compound & symmetry & system & theory & remark & result \\
\hline
CrGd$_{3}$O$_{6}$ & R$\bar{3}$ & neutral missing oxygen atom (v$_\text{O}$), in the oxygen-rich limit & ML-r²SCAN & - & E$_{form}$ 6.2 eV \\
In & I4/mmm & dilute Ta solute & ML-r²SCAN & - & heat of solution ΔH$_{sol}$ from the pure element 1.9 eV \\
AsInS$_{4}$ & I$\bar{4}$ & hydrogen interstitial (H$_\text{i}$), under the most favorable growth conditions for the defect & ML-r²SCAN+rVV10 with HSE06 band edges & further charges may be stable & formation energy ΔE$_{f}$ with the Fermi level at the center of the bandgap 1.2 eV \\
amorphous Ge19Si14S67 & - & - & ML-HSE06 & a learned potential made the glass & estimated electronic gap not counting tail states 3.2 eV \\